crystal  space group  system  functional  surface energy per unit area [J m-2]
rhombohedral Ti<sub>2</sub>Cd<sub>2</sub>B<sub>3</sub>  R-3m  (01-18) surface plane  ML-r2SCAN+rVV10  2.0